Surrogate-model predictions

According to ML-estimated r²SCAN+rVV10, Im-3m Cr(110) on P63/mmc TiSe(10-10) has a work of separation of 2.3 J/m^2. According to ML-estimated r²SCAN+rVV10, monoclinic TaSe3(001)/fluorite-type PrH2(111) has a work of separation of 1.5 J/m^2. According to ML-estimated r²SCAN+rVV10, fcc Rh(110)/cubic InAs(110) (remark: this method failed a lab check: work of separation) has a work of separation of 2.8 J/m^2. According to ML-estimated r²SCAN+rVV10, cubic SiGe(110)/tetragonal LaOF(100) has a work of separation of 1.8 J/m^2.